Estimates, from a fitted model

Columns: ML-estimated ΔH_f [eV/at.]; ML-estimated volume modulus [GPa]; ML-estimated highest zone-centre phonon frequency [cm⁻¹]
K2Ga2Hg3I14: -0.71 12.0 222
C2/c CaFeTiO4F: -2.95 119 813
Tb2Ag3S3ICl2: -1.44 45.7 311
C2/m RbFe(SO4)2: -1.77 34.8 1261
V9S8: -1.10 118 403
Li2Ho2MgAgPd6: -0.65 104 337
LiCeCl4: -2.53 34.4 298
Fe3W: 0.04 227 298